Output of a DFT surrogate

We ran ML-r2SCAN on a learned potential's paths on Ga vacancy (Va_Ga) diffusion in ZrGa8C7 (R-3m, #166) (path: the easiest) and found that its barrier height for migration is 1.19 eV. When interstitial Ag (Ag_i) diffusion in Ag2NiSiSe4 (I-42m, #121) (ion charge: 1, path: the easiest) is calculated with ML-HSE06 on a learned potential's paths, the barrier height for migration is 0.11 eV. We ran ML-r2SCAN+rVV10 on a learned potential's paths on Ga vacancy (Va_Ga) diffusion in GaSb (F-43m, #216) (ion charge: 3, path: the easiest) and found that its barrier height for migration is 1.58 eV. When interstitial Cu (Cu_i) diffusion in CuAlGeS4 (I-4, #82) (ion charge: 2, path: the easiest) is calculated with ML-r2SCAN+rVV10 on a learned potential's paths, the barrier height for migration is 0.35 eV.